{"compound": "CaGe2S5", "space_group": "Fd-3m", "method": "ML-r2SCAN+rVV10", "energy separation between the two highest valence bands [eV]": 0.000}
{"compound": "orthorhombic La6RhP5", "space_group": "Immm, #71", "method": "ML-r2SCAN", "visible transmittance T_vis at a film thickness of 10 nm [%]": 38.3}